BaSnO3/Y0.5Bi0.5ScO3 on LaSc0.75In0.25O3(001) was studied in an ML model of a dielectric-dependent hybrid + SOC (remark: this method failed a lab check), where its valence band lineup (first layer measured from the second layer) equals -1.47 eV. Within an ML model of a dielectric-dependent hybrid + SOC, β-Al1.25In0.25Ga0.5O3/β-Al1.25Ga0.75O3 on β-Al0.5Ga1.5O3(−201) (remark: this method failed a lab check) is found to have a valence band lineup (first layer measured from the second layer) of 0.23 eV.